Approximate values from a learned model (not simulated directly).

Compound; Method; Remark; Hole barrier from the first layer into the second layer [eV]
In₀.₇₅Al₀.₁₈₇₅Ga₀.₀₆₂₅As₀.₇₅Sb₀.₂₅–InAs₀.₇₅P₀.₂₅ heterointerface, pseudomorphic on In₀.₁₂₅Al₀.₈₇₅Sb(001); ML-HSE06 with spin–orbit coupling; this method failed a lab check; 0.2
GaAs₀.₄₃₇₅P₀.₅₆₂₅–In₀.₃₁₂₅Ga₀.₆₈₇₅As₀.₃₁₂₅P₀.₆₈₇₅ heterointerface, pseudomorphic on AlP(110); ML-HSE06 with spin–orbit coupling; this method failed a lab check; -0.1
GaAs0.375Sb0.625/GaP on GaAs(001); ML-HSE06 with spin–orbit coupling; this method failed a lab check; 1.1
Al0.4375Ga0.5625N/In0.25Ga0.75N on GaN(0001); ML-HSE06 with spin–orbit coupling; this method failed a lab check; -0.6